GaSr2Pt (Pmm2) | ML-r2SCAN meta-GGA | bulk modulus 38 GPa
film of Ru2B3 on ZnO(000-1) | ML-r2SCAN with HSE06 band edges (remark: this method failed a lab check) | electron barrier 0.0 eV